Machine-learning estimates, not calculations

{"formula": "Cmcm DyCl3(010) on Pnma SnS(100)", "xc": "surrogate r²SCAN+rVV10", "work of separation per unit area [J/m²]": 0.3}
{"formula": "PtSn (10-10) (P63/mmc)/YGa2 (0001) (P6/mmm)", "xc": "surrogate r²SCAN+rVV10", "work of separation per unit area [J/m²]": 2.5}
{"formula": "SmRh (111) (Pm-3m)/diplatinum silicide (100) (I4/mmm)", "xc": "surrogate r²SCAN+rVV10", "work of separation per unit area [J/m²]": 3.2}
{"formula": "nickel monoaluminide (110) (Pm-3m)/yttrium hexaboride (111) (Pm-3m)", "xc": "surrogate r²SCAN+rVV10", "work of separation per unit area [J/m²]": 2.1}
{"formula": "palladium (111) (Fm-3m)/AlGaAs2 (100) (P-4m2) [zincblende (110)]", "xc": "surrogate r²SCAN+rVV10", "remark": "this method failed a lab check: work of separation", "work of separation per unit area [J/m²]": 2.5}
{"formula": "Fm-3m BaS(100) on R-3m Th3N4(0001)", "xc": "surrogate r²SCAN+rVV10", "work of separation per unit area [J/m²]": 0.7}
{"formula": "gallium antimonide (111)B (F-43m)/tungsten diselenide (0001) (P63/mmc)", "xc": "surrogate r²SCAN+rVV10", "work of separation per unit area [J/m²]": 0.3}
{"formula": "calcium molybdate (001) (I41/a)/gallium oxide (01-12) (R-3c)", "xc": "surrogate r²SCAN+rVV10", "work of separation per unit area [J/m²]": 1.6}